Crystal	Functional	Remark	Electron barrier [eV]
LaRh<sub>3</sub> contact on ZnO(0001)	ML-r2SCAN with HSE06 band edges	this method failed a lab check	-0.5